# ML estimates for known or invented materials (not simulated directly)

Rb3Ca3Be4Nb3O16 in P4122
functional: ML-DFT (r2SCAN)
average lattice thermal conductivity κ<sub>L</sub> at room temperature without isotope scattering (Boltzmann transport equation, r2SCAN): 2.12 W m-1 K-1

AlK<sub>3</sub>Li<sub>2</sub>S<sub>8</sub>Sn<sub>2</sub> in No. 5
functional: ML-DFT (r2SCAN)
average lattice thermal conductivity κ<sub>L</sub> at room temperature without isotope scattering (Boltzmann transport equation, r2SCAN): 0.69 W m-1 K-1

GeMnO<sub>4</sub> in No. 84, temperature: 300 K
functional: ML-DFT (r2SCAN)
k<sub>L</sub> (no isotope scattering): 32.0 W m-1 K-1

Mg2PdO4 in P-1
functional: ML-DFT (r2SCAN)
average lattice thermal conductivity κ<sub>L</sub> at room temperature without isotope scattering (Boltzmann transport equation, r2SCAN): 22.2 W m-1 K-1

Bi<sub>6</sub>O<sub>12</sub>S in No. 148, temperature: 300
functional: ML-r²SCAN+rVV10
average lattice thermal conductivity κ<sub>L</sub> at room temperature without isotope scattering (Boltzmann transport equation, r2SCAN): 1.55 W m-1 K-1

Al<sub>3</sub>K<sub>2</sub>O<sub>12</sub>P in No. 6, temperature: 300 K
functional: ML-r²SCAN+U
k<sub>L</sub> (no isotope scattering): 1.28 W m-1 K-1

As<sub>2</sub>GeSb<sub>3</sub>Se<sub>9</sub> in No. 19, temperature: 300 K
functional: ML-r²SCAN+rVV10
k<sub>L</sub> (no isotope scattering): 0.48 W m-1 K-1

In<sub>2</sub>S<sub>2</sub>Te<sub>2</sub>Zn in No. 121, temperature: 300 K
functional: ML-r²SCAN+rVV10
k<sub>L</sub> (no isotope scattering): 5.3 W m-1 K-1

BaBi<sub>4</sub>O<sub>15</sub>Si<sub>2</sub>Ti<sub>2</sub> in No. 36, temperature: 300
functional: ML-DFT (r2SCAN)
average lattice thermal conductivity κ<sub>L</sub> at room temperature without isotope scattering (Boltzmann transport equation, r2SCAN): 1.12 W m-1 K-1

F<sub>4</sub>Li<sub>6</sub>Mg<sub>3</sub>N<sub>4</sub>O<sub>4</sub>Zr<sub>3</sub> in No. 82, temperature: 300
functional: ML-DFT (r2SCAN)
average lattice thermal conductivity κ<sub>L</sub> at room temperature without isotope scattering (Boltzmann transport equation, r2SCAN): 5.0 W m-1 K-1

O<sub>6</sub>PTeTi in No. 102, temperature: 300 K
functional: ML-r²SCAN+U
k<sub>L</sub> (no isotope scattering): 4.8 W m-1 K-1

As<sub>11</sub>Ba<sub>2</sub>PaSi<sub>6</sub> in No. 156
functional: ML-r²SCAN+rVV10
average lattice thermal conductivity κ<sub>L</sub> at room temperature without isotope scattering (Boltzmann transport equation, r2SCAN): 2.38 W m-1 K-1